ML-r2SCAN+D3 predicts that GeSbS glass (atomic ratio Ge:Sb:S = 24:10:66) (remark: a learned potential made the glass) has a formation energy of -0.22 eV per atom.

ML-r2SCAN+D3 predicts that amorphous Se17S83 (remark: a learned potential made the glass) has a formation energy of 0.02 eV per atom.

ML-r2SCAN+D3 gives amorphous Ge31As12Te57 (remark: a learned potential made the glass) a formation energy of 0.08 eV per atom.

ML-r²SCAN predicts that amorphous Si56Ta32Al12 oxynitride with 33% N (remark: a learned potential made the glass) has a formation energy of -2.22 eV per atom.

ML-r²SCAN gives Al–Si–O glass (20.6 at.% Al, 16.2 at.% Si and 63.2 at.% O) (remark: a learned potential made the glass) a formation energy of -3.01 eV per atom.

ML-r2SCAN+D3 predicts that GeAsTeSe glass (atomic ratio Ge:As:Te:Se = 21:24:19:36) (remark: a learned potential made the glass) has a formation energy of -0.03 eV per atom.

ML-r2SCAN+D3 gives GeSbSe glass (atomic ratio Ge:Sb:Se = 16:38:46) (remark: a learned potential made the glass) a formation energy of -0.10 eV per atom.

ML-r2SCAN+D3 predicts that amorphous Ge18Sb10Te72 (remark: a learned potential made the glass) has a formation energy of 0.06 eV per atom.

ML-r2SCAN+D3 predicts that GeTeS glass (atomic ratio Ge:Te:S = 34:34:32) (remark: a learned potential made the glass) has a formation energy of -0.10 eV per atom.

ML-r²SCAN gives La–Si–Al–O glass (21 at.% La, 12.4 at.% Si, 4.1 at.% Al and 62.5 at.% O) (remark: a learned potential made the glass) a formation energy of -3.44 eV per atom.

ML-r²SCAN gives amorphous Mg51Al41Ta8 oxide (remark: a learned potential made the glass) a formation energy of -2.98 eV per atom.

ML-r²SCAN predicts that Si–Al–La–O glass (23 at.% Si, 10.6 at.% Al, 1.8 at.% La and 64.6 at.% O) (remark: a learned potential made the glass) has a formation energy of -3.00 eV per atom.